Estimated by a model fitted to DFT

At the ML-predicted HSE06 level, Te on O's site next to Zn on Y's site in cubic Y2O3 in Ia-3 shows a binding energy with the Fermi level at mid-gap of 1.56 eV.
At the estimated r2SCAN level, Au in interstitial configuration in the +1 charge state in HfO2 in Pca21 (polar orthorhombic) shows a kinetic barrier to long-range diffusion of 1.23 eV.
At the estimated HSE06 level, the 1NN complex of the Ge-on-Zn substitution with a vacancy on the Zn sublattice in zinc-blende ZnSe shows a neutral complex dissociation energy of 3.24 eV.
According to estimated HSE06, La on W's site next to Sn on W's site in 2H-WS2 has a binding energy (positive if they attract) (between neutral defects) of 0.81 eV.
According to ML-HSE06, an extra Cl atom between lattice sites as a nearest neighbour of substitutional Na on the Mg site in rock-salt MgO has a binding energy of the pair in charge state +1 of 0.69 eV.
At the ML-r2SCAN level, interstitial Pt diffusion in GeO2 in P42/mnm (rutile, charge +2) shows an activation energy for migration of 1.13 eV.
At the ML-HSE06 level, interstitial Be next to O substituting for N in beta-Si3N4 (remark: shallow levels aren't counted) shows a position of the +1/-1 level above the VBM of 3.79 eV.
At the ML-estimated HSE06 level, N on the O site next to Sr in place of one In atom in bixbyite In2O3 (remark: shallow levels aren't counted) shows a ε(+2/+1) − E_V of 1.68 eV.
At the surrogate HSE06 level, a nearest-neighbor pair of a Mn atom at an interstitial site and Cl substituting for Ge in alpha-Ge shows a defect-pair binding energy for Cl_Ge(0) + Mn_i(0) → Cl_Ge–Mn_i(0) of 1.8 eV.
According to ML-HSE06, a nearest-neighbor pair of a hydrogen interstitial and copper at an aluminum site in zinc-blende AlAs in F-43m (remark: shallow levels aren't counted) has a transition level above valence band (0/-1) of 0.51 eV.
According to estimated HSE06, diffusing Zr interstitials carrying total charge +4 in SnO in P4/nmm (tetragonal) has a diffusion barrier of 1.26 eV.
At the ML-estimated HSE06 level, a nearest-neighbor pair of a Ni_i interstitial and silver in place of one carbon atom in 4H-SiC in P63mc (remark: shallow levels aren't counted) shows a +1/0 charge-state transition energy above the VBM of 1.02 eV.
At the ML-estimated HSE06 level, La at a Zr site paired with a vacancy on the Hf site in HfZrO4 in Pc (an ordered alloy) shows a binding energy for all-neutral constituents of 1.36 eV.
At the ML-predicted HSE06 level, Ta on B's site next to interstitial Co in zinc-blende BAs shows a binding energy in the neutral charge state of 0.59 eV.
At the estimated r2SCAN level, As in interstitial configuration carrying total charge 0 in zinc-blende GaP shows a migration enthalpy of 0.54 eV.
According to estimated HSE06, F on O's site next to Nb on Al's site in α-Al2O3 has a binding energy (attraction positive) for F_O(-1) + Nb_Al(-2) → F_O–Nb_Al(-3) of 2.34 eV.